Machine-learning estimates for real and hypothetical materials.

Task: estimate the ML-HSE06 on a learned potential's paths result for vacancy-mediated silicon self-diffusion in orthorhombic ZnSiSe2 (Pnma, #62) (ion charge: 1, path: the easiest).
Answer: migration barrier 1.10 eV

Q: What does ML-r²SCAN on a learned potential's paths give for oxygen diffusing interstitially in CaFe2O4-type BaGd2O4 (ion charge: -2, path: the easiest)?
A: The migration barrier is 0.68 eV.

Q: What does ML-HSE06 on a learned potential's paths give for vacancy-mediated lithium self-diffusion in monoclinic NaLiAlF5 (C2/c, #15) (ion charge: 1, path: the easiest)?
A: The migration barrier is 0.53 eV.

Task: estimate the ML-r²SCAN on a learned potential's paths result for vacancy-mediated mercury self-diffusion in triclinic PtHg7As16 (P-1, #2) (path: the easiest).
Answer: migration barrier 0.88 eV

Q: What does ML-HSE06 on a learned potential's paths give for vacancy-mediated phosphorus self-diffusion in monoclinic Cu3(PO4)2·H2O (C2/c, #15) (ion charge: 1, path: the easiest)?
A: The migration barrier is 2.02 eV.

Q: What does ML-r²SCAN on a learned potential's paths give for Cu migration by the vacancy mechanism in NdCu5Si3Ge2B2 (R3m) (path: the easiest)?
A: The migration barrier is 1.06 eV.

Task: estimate the ML-r²SCAN on a learned potential's paths result for vacancy-mediated oxygen self-diffusion in orthorhombic HgCuO2 (Cmcm, #63) (ion charge: -2, path: the easiest).
Answer: migration barrier 0.93 eV

Task: estimate the ML-r²SCAN on a learned potential's paths result for silicon diffusing interstitially in orthorhombic AuGaSiO5 (Pnma, #62) (ion charge: 2, path: the easiest).
Answer: migration barrier 1.62 eV

Q: What does ML-r²SCAN+rVV10 on a learned potential's paths give for tellurium diffusing interstitially in monoclinic Cd2ZnTe3 (Cc, #9) (path: the easiest)?
A: The migration barrier is 0.19 eV.

Q: What does ML-r²SCAN on a learned potential's paths give for vacancy-mediated calcium self-diffusion in bcc Ca (path: the easiest)?
A: The migration barrier is 0.24 eV.

Q: What does ML-HSE06 on a learned potential's paths give for zinc diffusing interstitially in cubic Al2Zn3In4O12 (Fd-3m, #227) (ion charge: 2, path: the easiest)?
A: The migration barrier is 0.79 eV.

Task: estimate the ML-r²SCAN on a learned potential's paths result for carbon diffusing interstitially in cubic HfC (Fm-3m, #225) (path: the easiest).
Answer: migration barrier 0.64 eV

Q: What does ML-r²SCAN on a learned potential's paths give for vacancy-mediated germanium self-diffusion in orthorhombic TiGe (Pnma, #62) (path: the easiest)?
A: The migration barrier is 0.61 eV.

Task: estimate the ML-r²SCAN+rVV10 on a learned potential's paths result for Cu migration by the vacancy mechanism in KCuP (P4/nmm) (charge: 1, path: the easiest).
Answer: migration barrier 0.95 eV

Q: What does ML-r²SCAN+U on a learned potential's paths give for vacancy-mediated tantalum self-diffusion in monoclinic TaOI2Cl (C2/m, #12) (ion charge: 2, path: the easiest)?
A: The migration barrier is 1.64 eV.

Task: estimate the ML-r²SCAN on a learned potential's paths result for sodium diffusing interstitially in tetragonal CsNaSe (P4/nmm, #129) (ion charge: 2, path: the easiest).
Answer: migration barrier 0.31 eV

Q: What does ML-HSE06 on a learned potential's paths give for vacancy-mediated indium self-diffusion in orthorhombic Ce3InS6 (P21212, #18) (ion charge: 1, path: the easiest)?
A: The migration barrier is 1.01 eV.

Task: estimate the ML-r²SCAN on a learned potential's paths result for nickel diffusing interstitially in tetragonal SrNi3Ge (P4/nmm, #129) (path: the easiest).
Answer: migration barrier 0.62 eV

Q: What does ML-HSE06 on a learned potential's paths give for vacancy-mediated magnesium self-diffusion in hexagonal Mg2HgO3 (P63/mmc, #194) (ion charge: 3, path: the easiest)?
A: The migration barrier is 1.40 eV.

Q: What does ML-r²SCAN on a learned potential's paths give for scandium diffusing interstitially in cubic ScTi3C4 (Pm-3m, #221) (path: the easiest)?
A: The migration barrier is 0.76 eV.

Task: estimate the ML-HSE06 on a learned potential's paths result for lanthanum diffusing interstitially in rhombohedral La3YO6 (R-3, #148) (ion charge: 3, path: the easiest).
Answer: migration barrier 1.24 eV

Task: estimate the ML-HSE06 on a learned potential's paths result for vacancy-mediated copper self-diffusion in monoclinic CaCuBiOS2 (P21/m, #11) (ion charge: 1, path: the easiest).
Answer: migration barrier 0.39 eV

Task: estimate the ML-r²SCAN on a learned potential's paths result for vacancy-mediated indium self-diffusion in rhombohedral InMoO3 (R-3, #148) (ion charge: 2, path: the easiest).
Answer: migration barrier 1.43 eV

Task: estimate the ML-r²SCAN+rVV10 on a learned potential's paths result for vacancy-mediated arsenic self-diffusion in rhombohedral As2Se2S (R-3m, #166) (ion charge: 3, path: the easiest).
Answer: migration barrier 0.81 eV

Q: What does ML-r²SCAN on a learned potential's paths give for aluminum diffusing interstitially in tetragonal Ga3AlP4 (I-42m, #121) (ion charge: 3, path: the easiest)?
A: The migration barrier is 1.26 eV.

Q: What does ML-r²SCAN on a learned potential's paths give for vacancy-mediated fluorine self-diffusion in tetragonal Cs2AgCuF6 (I4/mmm, #139) (ion charge: -1, path: the easiest)?
A: The migration barrier is 0.48 eV.

Task: estimate the ML-r²SCAN+rVV10 on a learned potential's paths result for vacancy-mediated zinc self-diffusion in orthorhombic CsAgZnSe2 (Cmme, #67) (ion charge: 2, path: the easiest).
Answer: migration barrier 1.01 eV

Task: estimate the ML-r²SCAN+U on a learned potential's paths result for vacancy-mediated barium self-diffusion in monoclinic Ba2Pt6O13 (C2/m, #12) (ion charge: 2, path: the easiest).
Answer: migration barrier 1.99 eV

Task: estimate the ML-HSE06 on a learned potential's paths result for vacancy-mediated beryllium self-diffusion in tetragonal Mg3BeO4 (I-42m, #121) (ion charge: 2, path: the easiest).
Answer: migration barrier 1.70 eV

Q: What does ML-r²SCAN on a learned potential's paths give for vacancy-mediated copper self-diffusion in orthorhombic CuTa2O6 (Pbcn, #60) (ion charge: 1, path: the easiest)?
A: The migration barrier is 1.42 eV.

Task: estimate the ML-r²SCAN on a learned potential's paths result for vacancy-mediated oxygen self-diffusion in cubic In3VO6 (Ia-3, #206) (ion charge: -2, path: the easiest).
Answer: migration barrier 0.81 eV

Q: What does ML-r²SCAN+rVV10 on a learned potential's paths give for tellurium diffusing interstitially in cubic Be3CdTe4 (P-43m, #215) (path: the easiest)?
A: The migration barrier is 0.18 eV.